Surrogate-model predictions

{"compound": "ZnTe (zinc telluride)", "system": "Pd interstitial migration, net charge 0", "method": "ML-estimated r2SCAN", "migration barrier [eV]": 0.37}
{"compound": "HfO2", "space_group": "P21/c", "system": "P migration by the interstitial mechanism, monoclinic, charge +1", "method": "ML-predicted HSE06", "migration barrier [eV]": 2.62}
{"compound": "zircon-type hafnium(IV) silicate", "system": "defect pair of Nb at the Si position and Cl in an interstitial position", "method": "ML-estimated HSE06", "complex binding energy ((Nb_Si-Cl_i)^{+1} from Nb_Si^{+1} + Cl_i^{0}, positive = bound) [eV]": 0.8}
{"compound": "C (carbon)", "space_group": "Fd-3m", "system": "defect pair of a substitutional Cl dopant and a substitutional Si dopant", "method": "ML-HSE06", "remark": "shallow levels aren't counted", "charge-state transition level (-2/-1) referenced to the VBM [eV]": 4.98}
{"compound": "monoclinic ZrO2", "space_group": "P21/c", "system": "interstitial Co next to interstitial H", "method": "surrogate HSE06", "complex binding energy ((Co_i-H_i)^{+2} from Co_i^{+1} + H_i^{+1}, positive = bound) [eV]": 0.04}
{"compound": "AlN (aluminium nitride)", "system": "defect pair of La at the Al position and an Al vacancy", "method": "ML-estimated HSE06", "complex binding energy ((La_Al-V_Al)^{0} from La_Al^{0} + V_Al^{0}, positive = bound) [eV]": 1.04}
{"compound": "alpha-Al2O3", "space_group": "R-3c", "system": "Sn on Al's site next to interstitial Ni", "method": "surrogate HSE06", "remark": "shallow levels aren't counted", "charge-state transition level (-2/-1) referenced to the VBM [eV]": 7.85}
{"compound": "GaN (gallium mononitride)", "system": "defect pair of Re at the Ga position and Si at the Ga position", "method": "estimated HSE06", "remark": "shallow levels aren't counted", "charge-state transition level (+1/+2) referenced to the VBM [eV]": 2.07}
{"compound": "2H-MoS2", "space_group": "P63/mmc", "system": "Cu on Mo's site next to Ta on Mo's site", "method": "ML-predicted HSE06", "remark": "shallow levels aren't counted", "charge-state transition level (-2/-1) referenced to the VBM [eV]": 0.67}
{"compound": "anatase (titanium(IV) oxide)", "system": "defect pair of Ca at the Ti position and N in an interstitial position", "method": "ML-HSE06", "complex binding energy (neutral defects, positive = bound) [eV]": 2.87}
{"compound": "Si2N2O (disilicon dinitride oxide)", "space_group": "Cmc2_1", "system": "Bi interstitial migration, orthorhombic, net charge 0", "method": "surrogate r2SCAN", "migration barrier [eV]": 0.86}
{"compound": "InGaZnO4 (indium gallium zinc oxide)", "space_group": "P2/m", "system": "defect pair of S at the O position and Te at the O position, long-range-ordered alloy", "method": "ML-predicted HSE06", "complex binding energy (neutral defects, positive = bound) [eV]": 0.32}
{"compound": "SnO2", "space_group": "P42/mnm", "system": "Bi migration by the interstitial mechanism, rutile, charge +3", "method": "ML-predicted r2SCAN", "migration barrier [eV]": 1.47}
{"compound": "β-gallia", "system": "defect pair of C at the Ga position and C at the Ga position", "method": "ML-HSE06", "complex binding energy ((C_Ga-C_Ga)^{+2} from C_Ga^{+1} + C_Ga^{+1}, positive = bound) [eV]": 0.76}
{"compound": "Ge (germanium)", "system": "defect pair of a substitutional As dopant and a substitutional Te dopant", "method": "surrogate HSE06", "complex binding energy (EF at the CBM, positive = bound) [eV]": 0.29}
{"compound": "4H-carborundum", "system": "defect pair of B at the Si position and Cl at the Si position", "method": "ML-estimated HSE06", "remark": "shallow levels aren't counted", "charge-state transition level (0/+1) referenced to the VBM [eV]": 1.73}